Surrogate-model predictions

## BaNb4O6(100) on magnesium oxide (100)
ML-estimated r2SCAN+rVV10 results
remark: this method failed a lab check: work of separation
W_sep: 2.58 J/m2

## P63/mmc Sr(10-11) on Fm-3m VN(100)
ML-estimated r2SCAN+rVV10 results
W_sep: 1.22 J/m2

## platinum silicide (100) on lead iodide (0001) [4H polytype]
ML-estimated r2SCAN+rVV10 results
remark: this method failed a lab check: work of separation
W_sep: 0.3 J/m2

## ditantalum silicide (211) on BaAg2(011)
ML-estimated r2SCAN+rVV10 results
W_sep: 1.74 J/m2